According to ML-r²SCAN+rVV10 with HSE06 band edges, the Ca3BiN(110) (Pm-3m)/Te(10-10) (P3_121) heterointerface, lattice match 2 has a VBM of Ca3BiN relative to Te of 0.47 eV.
At the ML-r²SCAN+rVV10 with HSE06 band edges level, a F(In) center in InF4 (space group C2/m, #12) (remark: further charges may be stable) shows a charge-state transition level (-1/0) referenced to the VBM of 3.07 eV.
At the ML-r²SCAN+rVV10 level, non-crystalline Ga60Se20Te20 (remark: a learned potential made the glass) shows a ρ of 5.26 g/cm^3.
At the ML-r2SCAN level, Ca5P8 (space group C2/m, #12) shows an optical permittivity ε_opt of 8.3.
At the ML-HSE06 level, BaScCr2O5 (space group P4/nmm) shows an effective mass of electrons of 1.05 m_0.
According to ML-r2SCAN, Sm4Cd2PdPtO12 (space group R3, #146) has a hole eff. mass of 3.3 m_0.
According to ML-r²SCAN+rVV10 with HSE06 band edges, Fm-3m Al(111) on I-42m Cu2CdSnS4(001) (remark: this method failed a lab check) has an electron barrier height of 0.08 eV.
At the ML-HSE06 level, Cd3Rh2Ge3O12 (space group Ia-3d) shows an estimated VBM–CBM gap of 2.94 eV.
At the ML-r2SCAN level, InAlTe3 (space group Cc, #9) (remark: without LO-TO splitting) shows a top zone-centre optical mode of 339 1/cm.
At the ML-r²SCAN+rVV10 level, the BaCuScTeS2(130) surface (space group Cmcm, #63) shows a surface energy γ of 0.51 J/m².
At the ML-r²SCAN+rVV10 with HSE06 band edges level, the interface between Cu(001) and Si-terminated La2SiO5(010) shows an electron barrier height of 2.15 eV.
According to ML-r2SCAN, the RuLa3H8(111) surface (space group Pm-3m, #221) has a work function φ of 2.45 eV.
At the ML-r²SCAN+rVV10 with HSE06 band edges level, the CaCl2(100) (Pnnm)/Rb2TeCl6(100) (Fm-3m) heterointerface shows a VBM of CaCl2 relative to Rb2TeCl6 of -1.65 eV.
According to ML-r²SCAN+rVV10 with HSE06 band edges, a Rh(111) contact to WSSe monolayer (Se side down) (remark: this method failed a lab check) has an electron barrier height of 1.14 eV.
According to an ML model of the study of a defect (r²SCAN, against HSE06's band edges), interstitial Li in CaCuO2 (space group C2/m) (remark: further charges may be stable) has a formation energy of the defect with the Fermi level at mid-gap, under growth conditions that favour it of 1.67 eV.
According to ML-r²SCAN+rVV10, non-crystalline Mg26Ag10Se64 (at.%) (remark: a learned potential made the glass) has an energy of formation of -0.58 eV/atom.
According to ML-r2SCAN, the (101) surface of Mn7(VO4)6 (space group P-1) has an IP of 6.05 eV.
At the ML-r²SCAN+rVV10 level, non-crystalline Si7Te48Se45 (at.%) (remark: a learned potential made the glass) shows a ρ of 4.89 g/cm^3.
According to ML-r²SCAN+rVV10 with HSE06 band edges, P42/mnm IrO2(100) on I4/mmm Ca2ZnN2(110), fit 2 (remark: this method failed a lab check) has an electron barrier height of 0.87 eV.
At the ML-r²SCAN+rVV10 with HSE06 band edges level, the Ca4P2O(001) (I4/mmm)/LaAlO3(10-14) (R-3c) heterointerface, lattice match 3 shows a VBM of Ca4P2O relative to LaAlO3 of 3.43 eV.
According to ML-r2SCAN, Cr2Ni6Ir (space group Fmmm) has an estimated VBM–CBM gap of 0.00 eV.
According to ML-r2SCAN, Mg2HgSe3 (space group Cc) has a shear modulus of elasticity of 16.1 GPa.
According to ML-r2SCAN, BaZr4O9 (space group Pmmn, #59) has a shear modulus of elasticity of 60 GPa.
At the ML-r2SCAN level, Zr6ON (space group P-31c, #163) shows a compression modulus of 140 GPa.
According to ML-HSE06, the (010) surface of BiCuO2 (space group C2/m) (from the bulk band edges) has an IP of 5.18 eV.
At the ML-r2SCAN level, In solute in Ag at 400 K shows a ΔG_seg at grain boundaries of -0.14 eV.
According to ML-r2SCAN, Na3HfSbMo2O12 (space group Cc, #9) has an electronic contribution to the dielectric constant from r2SCAN of 3.75.
At the ML-r²SCAN+D3 level, non-crystalline Si13Te21Se66 (at.%) (remark: a learned potential made the glass) shows an estimated band gap excluding tail states of 1.46 eV.
According to ML-r²SCAN+rVV10, the La3As4(110) surface (space group P2/c, #13) has a work function φ of 3.68 eV.
At the ML-r2SCAN level, PdF2 (space group P4_2/mnm, #136) shows a hole eff. mass of 2.01 m_0.
According to ML-r²SCAN+rVV10, the NaBiReTcO6(10-14) surface (space group R3, #146) has an IP of 4.39 eV.
According to an ML model of the study of a defect (r²SCAN, against HSE06's band edges), a Ni(i) center in CuZn2GaTe4 (space group I-4, #82) (remark: further charges may be stable) has a formation energy of the defect with the Fermi level at mid-gap, under growth conditions that favour it of 1.59 eV.